These calculated values have been blurred a little, so none is exact

crystal & case & theory & remark & result \\
\hline
wurtzite GaN & complex of Sn replacing a Ga atom and the N vacancy & approximate HSE06 & - & fixed-charge binding energy for Sn_Ga(+1) + v_N(-1) → Sn_Ga–v_N(0) 1.31 eV \\
baddeleyite-type HfO2 & first-neighbour pair formed by Ca occupying one Hf site and N at a site normally held by O & approximate HSE06 & - & binding energy when E_F lies at mid-gap -0.63 eV \\
α-Al2O3 & single Zn atom replacing Al directly beside the La-on-Al substitution & approximate HSE06 & the host may rearrange around La_Al–Zn_Al(+2) & complex binding energy for total charge +2 0.32 eV \\